These calculated values have been blurred a little, so none is exact.

The approximate r2SCAN with HSE06 band edges result for the p-type Schottky barrier height of the Er$_3$Si$_5$/diamond(100) metal-semiconductor junction (remark: this method failed its lab check; 4f levels left out) is 0.6 eV.
The approximate PBE0 result for the pairing energy ((La$_\text{Zr}$–H$_\text{i}$)$^{0}$ formed from La$_\text{Zr}^{-1}$ + H$_\text{i}^{+1}$, positive means attraction) of La on Zr's site next to interstitial H in monoclinic ZrO2 (P21/c) is about 0.2 eV.
Result for bismuth in gold at 750 K, approximate DFT (r2SCAN) level, strongest segregation energy: -0.69 eV.
The mean segregation energy ΔE$_{seg}$ per point defect obtained with approximate r2SCAN (VASP, on a learned potential's structure, cutoff ev: 450, mesh ang: 45) for a Σ19(331) grain boundary in Cu with S for its roomy atom, in a 2-fold cell is about -0.39 eV.
For reference, the approximate r2SCAN+rVV10 ideal work of separation for orthorhombic FeAl$_3$Si$_2$(100) with a tetragonal TiSb$_2$(110) overlayer is 2.28 J/m2.
What does approximate r2SCAN+rVV10 with HSE06 band edges give for the ΔE$_c$ (Rb$_2$PtC$_2$ relative to ZnO) of trigonal Rb$_2$PtC$_2$(10-10) on hexagonal ZnO(11-20)? 1.1 eV.
The approximate r2SCAN+rVV10 with HSE06 band edges value of the ΔE$_v$ (ZnGa$_2$O$_4$ relative to CdSnAs$_2$) for cubic ZnGa$_2$O$_4$(100) on tetragonal CdSnAs$_2$(100) is -3.33 eV.
Next is Al in place of Ge or Si at the interface of Ge on Si(111) (1.95×10¹⁴ per cm²), where approximate DFT (r2SCAN) puts the energy on the substitutional site in the first atomic layer of Ge relative to the main interface site at about 0.12 eV.
